Estimates, from a fitted model

# ML-estimated energy gap [eV]; ML-estimated thermal conductivity [W/(cm K)]; ML-estimated enthalpy of formation from the elements [eV atom⁻¹]
Al5P3Se2O: 2.42 0.0334 -1.2
Ga3Zn2BaP5: 1.31 0.0224 -0.59
BaBi0.96In0.04Te3: 0.35 0.0055 -0.9
BeSn0.02Ge1.98As2: 1.03 0.092 -0.15
Nb0.5Sb1.5O5: 3.60 0.053 -1.8
S0.7Tl0.3: 1.99 0.0078 -0.19
Cu2GaO4: 1.54 0.057 -1.3
BaZn5S6: 3.28 0.0139 -1.3
Ce2BrCO3: 2.69 0.0237 -2.9
Rb0.04K0.96Zn4B3O9: 2.38 0.0367 -2.2
Na0.96Li0.04FeS2: 1.26 0.0419 -0.9
GaAs0.71P0.29 [#186]: 1.76 0.109 -0.47
Y2Ti3ZnSe10: 0.51 0.0076 -1.4
BaPF: 1.16 0.0233 -2.5
Bi4Cl2O5: 2.82 0.0114 -1.3
K2La2Sb2Te9: 0.72 0.0073 -0.9
Cu2ZnSn0.08Ge0.92S4: 2.06 0.0335 -0.58
Hg12Yb2I18Se3Br6: 2.02 0.00319 -0.63
Tl0.8In0.9Sn0.1Se2: 1.74 0.00463 -0.56
SeI2N2S2: 1.94 0.0130 0.29
AlBa2Se4: 2.55 0.0084 -1.8
LuFe0.9Mn0.1O3: 1.84 0.0453 -2.8
SeAlCdP: 2.54 0.064 -0.74
Ta0.9Nb0.1BiO4: 3.15 0.0133 -2.3
BaPbMo2O8: 3.63 0.0167 -2.2
Ca2Eu0.001MgSi0.999O6: 6.20 0.0371 -3.2
S2CoH: 1.23 0.060 -0.41
RbYbZn0.25Sr0.75S3: 2.73 0.0149 -2.0
ZnBa2P2 [#36]: 1.32 0.0128 -1.0
AlAgSnS4: 2.32 0.0082 -0.75
Sn0.92Zr0.08O2: 4.04 0.386 -2.1
CaBaGeS4: 3.40 0.0120 -1.7